Predictions of a model fitted to DFT for real and hypothetical materials

Crystal	Theory	Remark	Result
AgTaO3–BaZrO3 heterointerface, strained to PbSnO3 (001)	an ML model of a dielectric-dependent hybrid+SOC	this method failed a lab check	valence band lineup (AgTaO3 measured from BaZrO3) 0.89 eV
β-Al1.5In0.5O3–β-AlGaO3 heterointerface, strained to β-AlIn0.5Ga0.5O3 (010)	an ML model of a dielectric-dependent hybrid+SOC	this method failed a lab check	valence band lineup (β-Al1.5In0.5O3 measured from β-AlGaO3) -0.26 eV